Values estimated by a neural network for materials that may not exist (not simulated directly):

At the ML-r²SCAN level, La6Yb6CoNi2H12 (C2/m) shows a ZPE of 76 meV per atom.
According to ML-r²SCAN, V2Co3B2 (Cmmm) has an imaginary part of the interband dielectric function at 3 eV of 21.5.
At the ML-r²SCAN level, Mg₂Cu₆Si (Fm3̄m, cubic) shows an imaginary part of the interband dielectric function at 0.75 eV of 49.0.
According to ML-r²SCAN, La₂PdCu₃Ge₄ (P4̄m2, tetragonal) has a L* (CIELAB colour) of 76.9.
At the ML-r²SCAN level, ZrVZn₄ (C2/m, monoclinic) shows a DOS at EF with SOC of 0.372 per eV per atom.
At the ML-r²SCAN level, VPtRuIr (P3̄, trigonal) shows a reflectivity for light of wavelength 650 nm of 68.4 %.
According to ML-r²SCAN, NaCaZr₃Sb₅Pd₄ (I4̄2m, tetragonal) has a T_Debye of 273 K.
At the ML-r²SCAN level, Cu6Ir16Si7 (Fm-3m) (remark: probably metallic, and in good metals electrons carry most of the heat) shows a minimum lattice thermal conductivity κ_min of 0.95 W/(m·K).
According to ML-r²SCAN, BaY₂Mg₂C₃ (P1̄, triclinic) has a volume per atom of 21.9 Å3/atom.
At the ML-r²SCAN level, BaTi8V4C3N4 (Ima2) shows an imaginary part of the interband dielectric function at 0.75 eV of 38.8.
At the ML-r²SCAN level, Si₂Ni₄Ga₃Ag (P4̄m2, tetragonal) shows an elastic constant C66 of 73.6 GPa.
At the ML-r2SCAN+U and HSE06 level, FeIrMoO₆ (Pc, monoclinic) shows a highest shear-mode piezoelectric charge coefficient of 8.1 pC/N.
At the ML-r²SCAN level, HfAl₂ (Fd3̄m, cubic) shows a crystal density of 7.54 g cm⁻³.
At the ML-r2SCAN+U level, Al₃VS₆ (R3̄, rhombohedral) shows a magnetisation μ0M of 0.113 T.
According to ML-r2SCAN+U, CrTiNbO₆ (P4₂nm, tetragonal) has an electron effective mass along c of 1.24 m_0.